Estimates from a network trained on simulations (not first-principles results)

When Sn on In's site in InAlN2 (Pmc21) is calculated with ML-HSE06 (remark: further charges may be stable), the E(+/0) - E$_{VBM}$ is 2.49 eV.
We ran ML-DD-RSH-CAM on I vacancy in Ca3PI3 (I4132) (remark: further charges may be stable) and found that its E(+/0) - E$_{VBM}$ is 2.88 eV.
When the point defect Ni$_\text{Zn}$ in monoclinic zinc gold fluoride ZnAu$_2$F$_8$ (P2$_1$/c, monoclinic) is calculated with ML-r2SCAN with HSE06 band edges (remark: further charges may be stable), the E(+/0) - E$_{VBM}$ is 0.75 eV.
When N vacancy in InAl7N8 (Cm) is calculated with ML-DD-RSH-CAM (remark: further charges may be stable), the E(+/0) - E$_{VBM}$ is 4.45 eV.
We ran ML-HSE06 on the point defect Y$_\text{Sr}$ in tetragonal Sr$_4$Sb$_2$O (I4/mmm, tetragonal) (remark: further charges may be stable) and found that its E(+/0) - E$_{VBM}$ is 1.61 eV.
When Co on Cd's site in Ag2CdO4 (I41/a) is calculated with ML-HSE06 (remark: further charges may be stable), the E(+/0) - E$_{VBM}$ is 0.93 eV.
We ran ML-HSE06 on the point defect V$_\text{Mn}$ in rhombohedral Mn$_3$(PO$_4$)$_2$ (trimanganese bis(orthophosphate)) (R-3m, rhombohedral) (remark: further charges may be stable) and found that its E(+/0) - E$_{VBM}$ is 0.29 eV.
We ran ML-HSE06 on the point defect Sn$_\text{Bi}$ in triclinic CaBi$_6$O$_4$(AsO$_4$)$_4$ (P-1, triclinic) (remark: further charges may be stable) and found that its E(+/0) - E$_{VBM}$ is 2.38 eV.